Surrogate-model predictions

{"compound": "β-Mg2Si(110)/orthorhombic Rb2ZnCl4(010)", "method": "ML-r2SCAN+rVV10", "work of separation [J/m²]": 0.62}
{"compound": "P63/mmc Tm(0001) on P-3m1 La2O3(01-11)", "method": "ML-r2SCAN+rVV10", "remark": "this method failed a lab check: work of separation", "work of separation [J/m²]": 1.74}
{"compound": "I4/mcm Fe2B(001) on Pnma NiSi(001)", "method": "ML-r2SCAN+rVV10", "work of separation [J/m²]": 3.94}
{"compound": "hexagonal Be(0001)/tetragonal AgGaSe2(101)", "method": "ML-r2SCAN+rVV10", "remark": "this method failed a lab check: work of separation", "work of separation [J/m²]": 1.13}